Approximate values from a learned model for materials that may not exist.

Formula & Space group & Case & Theory & Remark & Result \\
\hline
melt-quenched amorphous Sb₀.₂₈Se₀.₂₅Ge₀.₁₈Te₀.₁₇As₀.₁₂ & - & - & ML-r2SCAN+D3 & a learned potential made the glass & E_form 0.0 eV/atom \\
As₆Fe₉Ge₃O₃₂ & P2₁/c & - & ML-r2SCAN+U & - & hole eff. mass 37 m_e \\
AgCaLaTe₃ & P2₁/m & Ge substitutional on Te, at the defect's most favorable μ limit & ML-r2SCAN+rVV10 with HSE06 band edges & further charges may be stable & formation energy (EF = Eg/2) 2.6 eV \\
Cs3Ag2PdCl9 & R3m & - & ML-r2SCAN+rVV10 & - & plasma energy ħω_p 1.1 eV \\
Co₅InP & P4/mmm & - & ML-r²SCAN & - & estimated band-gap energy 0.0 eV \\
CuBe2AlTe4 & I-42m & - & ML-HSE06 & - & estimated band-gap energy 2.3 eV \\
palladium sulfide (101) (P4₂/m) deposited on nickel monosilicide (001) (Pnma) & - & - & ML-r2SCAN+rVV10 & this method failed a lab check & separation work 2.4 J/m² \\
amorphous Si80Lu13Al7 oxide & - & - & ML-r²SCAN & a learned potential made the glass & dielectric constant κ (static) 5.1 \\
a-SiO₂/a-HfO₂ heterostructure with a ternary oxide interlayer of 75 cation% Sn and 25 cation% B & - & - & ML-r²SCAN & a learned potential made the glass; this method failed a lab check; the HfO2 is largely crystalline & threshold voltage shift -0.04 V \\
Ag4MnTe4 & I-42m & - & ML-r²SCAN & - & E_form -0.1 eV/atom \\
elemental bismuth (Bi) & R3̄m & dilute Mg impurity & ML-r2SCAN+rVV10 & - & solution energy relative to the elemental solute 0.4 eV \\
O₈Rh₃Zn₂ & P4₁ & - & ML-r2SCAN, quasi-harmonic to first order & - & αV/3 at room temperature (r2SCAN) 6 ppm/K \\